Estimated by a model fitted to DFT

crystal & functional & remark & work of separation [J/m²] \\
\hline
Pm-3m YbIn(100) on P4/nmm TmOI(001) & ML-r²SCAN+rVV10 & this method failed a lab check: work of separation & 1.15 \\
interface between Na(110) and InTaO$_{4}$($\bar{1}$11) & ML-r²SCAN+rVV10 & this method failed a lab check: a work of adhesion's change between two substrates & 1.49 \\
Fd-3m YPt2(110) on P4/mmm CoPt(101) & ML-r²SCAN+rVV10 & - & 3.2 \\
Pa$\bar{3}$ FeS$_{2}$(100) deposited on P4/nmm WO$_{3}$(001) & ML-r²SCAN+rVV10 & - & 0.99 \\